However they are worded, all statements below give machine-learned estimates of the named method's results, not calculations or measurements. Some random noise has been added.

Evaluating the interfacial work of separation (both surfaces relaxed, impurity retained by the one that binds it more strongly) for an interface holding a sheet density of 8.7e14 F atoms per cm² between TiN(001) and Si2N2O(110) (remark: this method failed its lab check) with ML-estimated r²SCAN+rVV10 gives about 1.39 J/m2.
As for Pt(001)/RuO2(100) with H at 6.0 atoms per nm² between film and substrate (remark: this method has passed no lab check, and failed one on pairs that react), the relaxed interfacial work of separation with ML-estimated r²SCAN+rVV10 comes out at 1.72 J/m2.
Estimated relaxed work of adhesion for Si-terminated V3Si(111) coated with TiN(001), with Ti at an areal density of 12.4 nm^-2 at the boundary (remark: this method has passed no lab check, and failed one on pairs that react) (ML-estimated r²SCAN+rVV10): 2.98 J/m2.
The ML-estimated r²SCAN+rVV10 data give the work of separation for Au(111) on AlF3(01-12) with a sheet density of 9.7e14 Ti atoms per cm² between them (remark: this method failed a lab check: a work of adhesion's change between two substrates) as about 1.16 J/m2.
For the interfacial work of separation (both surfaces relaxed, impurity retained by the one that binds it more strongly) for Ru(0001) on SrF2(110) with 1/2 ML of Si between them (remark: this method failed a lab check: a work of adhesion's change between two substrates), the ML-estimated r²SCAN+rVV10 value is about 0.8 J/m2.
Property: relaxed adhesion energy (work per area to split the interface, minimized over which surface keeps the impurity); system: the Rh(001)/ZrSiO4(101) interface with C at a dose of 7.6e14 cm^-2 (remark: this method failed a lab check: a work of adhesion's change between two substrates); ML-estimated r²SCAN+rVV10 value: about 1.30 J/m2.
For Mo(110)/rock salt-type TaN(001) with 10.4 atoms of Ti per square nanometre between film and substrate (remark: this method has passed no lab check, and failed one on pairs that react), ML-estimated r²SCAN+rVV10 gives the separation energy per unit area (after relaxation, impurity kept on the side that minimizes the energy) as 3.9 J/m2.
If ML-estimated r2SCAN is used for Au(001) on Y2SiO5(-111) with an amount of C equivalent to 1/4 ML between them (remark: not checked against measurements), the resulting separation energy per unit area (after relaxation, impurity kept on the side that minimizes the energy) is 0.0 J/m2.
The predicted work of separation (relaxed separated slabs minus the joined interface, per unit area, with the impurity on its preferred side) for Ru(0001) in contact with β-silicon nitride-type Si3N4(10-10) across an interface containing 5.7e14 atoms/cm² of H (remark: not checked against measurements), using ML-estimated r2SCAN, is about 1.1 J/m2.
System: Ni(001)/SrO-terminated SrTiO3(001) with an amount of B equivalent to 1/2 ML between film and substrate (remark: this method failed a lab check: a work of adhesion's change between two substrates); functional: ML-estimated r²SCAN+rVV10; relaxed work of separation (cost per unit area of detaching the film, with the impurity on the more favourable face): 2.6 J/m2.
For Pd(001)/RuO2(100) with Zr at a coverage of 1/3 ML between film and substrate (remark: this method has passed no lab check, and failed one on pairs that react), the ML-estimated r²SCAN+rVV10 relaxed work of separation (cost per unit area of detaching the film, with the impurity on the more favourable face) is 2.2 J/m2.
We report the ML-estimated r²SCAN+rVV10 relaxed separation work (lower of the values for leaving the impurity on the film or on the substrate) for Mo(110) on TaN-terminated Ta2N(11-21) with 2.9 atoms/nm² of N between them (remark: this method has passed no lab check, and failed one on pairs that react) as 3.8 J/m2.
The ML-estimated r²SCAN+rVV10 number for the separation energy per unit area (after relaxation, impurity kept on the side that minimizes the energy) of Au(001) in contact with NiSi(011) across an interface containing Al at an areal density of 8.1 nm^-2 (remark: this method has passed no lab check, and failed one on pairs that react) is about 2.3 J/m2.
Based on ML-estimated r²SCAN+rVV10, the impurity-modified work of separation for the Rh(111)/rutile-type TiO2(110) interface after the addition of a sheet density of 3.9e14 S atoms per cm² (remark: this method failed a lab check: a work of adhesion's change between two substrates) is estimated at 0.4 J/m2.
